Estimates, from a fitted model

Each compound, then its ML-estimated thermal conductivity [W/m·K]
ZrNi0.5Pd0.5Sb (zirconium nickel palladium antimonide) 6.8
LaYbS2O 1.87
Cs3In4Cl9Br6 0.53
La6Mg2Al8O23 3.42
Er2Dy2Lu2Si6O21 3.79
Al0.94B0.06N 22.1
CdN 7.8
PdPtSb 11.3
AsSeH3F6 (#14) 0.90
NaSr2InS4 (sodium strontium indium sulfide) (#121) 1.57
BeAl1.98Cr0.02O4 28.6
Y3Ni3Sb4 (yttrium nickel antimonide) 2.83
Cr2GeSe4 1.42
intermetallic Li0.99Na0.01Al2Pt 92
HfIrSb (hafnium iridium antimonide) 7.5
YBaCo3.76Fe0.24O7 2.90
CrSiPt3 11.2
Si3AgAs4 3.18
PdSn4P4 (palladium tin phosphide) 6.0
TaNiTe3 1.72
Mg2TlInS4 (magnesium thallium indium sulfide) 1.39
Hf2.98Al0.9158Sc0.0482Si0.056 (hafnium aluminum scandium silicide) 8.0
MnSb0.96Zr0.04 8.5
CsNbSe3 (cesium niobium selenide) (#62) 0.60
bismuth antimonide 10.5
BaIn2SnS6 0.84
Ba3GaSb3 (barium gallium antimonide) 0.86
RuS1.71O0.19 12.0
SrTi2Pd 7.3
EuSc2Cu2SnSe7 0.97
In1.69Sb0.31Te0.15 11.3
CuScTe2 (copper scandium telluride) 1.97